Estimated by a model fitted to DFT

YGa2(10-11)/VH2(111) interface by surrogate r²SCAN+rVV10 => work of separation 1.87 J m⁻²
CaO(100)/Li3Sb(100) interface by surrogate r²SCAN+rVV10 => work of separation 0.95 J m⁻²
Fm-3m CoSi2(110) on P63/mmc LiO(10-10) by surrogate r²SCAN+rVV10 (remark: this method failed a lab check: work of separation) => work of separation 0.76 J m⁻²
MgSiAs2(001)/SiSe2(010) interface by surrogate r²SCAN+rVV10 => work of separation 0.32 J m⁻²
Pm-3m ThRh3(110) on F-43m BN(110) by surrogate r²SCAN+rVV10 (remark: this method failed a lab check: work of separation) => work of separation 2.27 J m⁻²
Ca(001) on Nb2O5(100) (B-type pentoxide structure) by surrogate r²SCAN+rVV10 (remark: this method failed a lab check: a work of adhesion's change between two substrates) => work of separation 2.65 J m⁻²
HoS(100)/NbGa3(001) interface by surrogate r²SCAN+rVV10 => work of separation 2.14 J m⁻²
Fe(110) coating on MoSi2(110) by surrogate r²SCAN+rVV10 (remark: this method has passed no lab check, and failed one on pairs that react) => work of separation 4.42 J m⁻²
Fd-3m HfMo2(110) on Fm-3m Li2Se(110) by surrogate r²SCAN+rVV10 (remark: this method failed a lab check: work of separation) => work of separation 1.55 J m⁻²
Fm-3m HoTe(100) on I4/mmm WSi2(001) by surrogate r²SCAN+rVV10 => work of separation 1.77 J m⁻²
I4/mcm CuAl2(211) on R-3m KDyS2(10-14) by surrogate r²SCAN+rVV10 (remark: this method failed a lab check: work of separation) => work of separation 0.92 J m⁻²
IrSi(010)/HoTl(111) interface by surrogate r²SCAN+rVV10 => work of separation 2.93 J m⁻²
NiAs(10-11)/HfMo2(100) interface by surrogate r²SCAN+rVV10 => work of separation 4.02 J m⁻²
Nb2B3(010)/TiSe(10-10) interface by surrogate r²SCAN+rVV10 => work of separation 2.39 J m⁻²
YH2(110)/Co2B(110) interface by surrogate r²SCAN+rVV10 => work of separation 3.27 J m⁻²
Mg(10-10)/MgF2(101) interface by surrogate r²SCAN+rVV10 (remark: this method failed a lab check: work of separation) => work of separation 0.55 J m⁻²
VP(10-10)/BeO(10-10) interface by surrogate r²SCAN+rVV10 (remark: this method failed a lab check: work of separation) => work of separation 0.4 J m⁻²
Y3Ge5(011)/Pt(100) interface by surrogate r²SCAN+rVV10 => work of separation 4.17 J m⁻²
W5Si3(100)/SiO2(001) [I-42d] interface by surrogate r²SCAN+rVV10 (remark: this method failed a lab check: work of separation) => work of separation 2.16 J m⁻²
Cmce Ga(001) on Fdd2 TiP2S6(100) by surrogate r²SCAN+rVV10 (remark: this method failed a lab check: work of separation) => work of separation 0.4 J m⁻²
Au(111) coating on GaN(10−10) by surrogate r²SCAN+rVV10 (remark: this method failed its lab check) => work of separation 1.6 J m⁻²
Pm-3m HoTl(111) on Pm-3m LaPd3(111) by surrogate r²SCAN+rVV10 => work of separation 2.35 J m⁻²
FePd(101)/Cd(10-10) interface by surrogate r²SCAN+rVV10 => work of separation 2.46 J m⁻²
LuPd(111)/NaInSe2(01-12) interface by surrogate r²SCAN+rVV10 (remark: this method failed a lab check: work of separation) => work of separation 2.17 J m⁻²
Pb(111)/HfSi2(010) interface by surrogate r²SCAN+rVV10 => work of separation 1.99 J m⁻²
Bi2O2Se(112)/BaI2(101) interface by surrogate r²SCAN+rVV10 => work of separation 0.63 J m⁻²
Fm-3m ScSe(100) on I4/mmm NbGa3(112) by surrogate r²SCAN+rVV10 => work of separation 1.48 J m⁻²
In(110)/Rb2CaH4(001) interface by surrogate r²SCAN+rVV10 (remark: this method failed a lab check: work of separation) => work of separation 0.4 J m⁻²
ZrB12(100)/Rh(100) interface by surrogate r²SCAN+rVV10 => work of separation 5.45 J m⁻²
V(100)/RuO2(110) interface by surrogate r²SCAN+rVV10 => work of separation 5.24 J m⁻²
Co2MnAl(100)/Ca3SnO(110) interface by surrogate r²SCAN+rVV10 (remark: this method failed a lab check: work of separation) => work of separation 1.52 J m⁻²
I4/mmm ZrH2(101) on P21/c Ca3WO6(001) by surrogate r²SCAN+rVV10 (remark: this method failed a lab check: work of separation) => work of separation 1.56 J m⁻²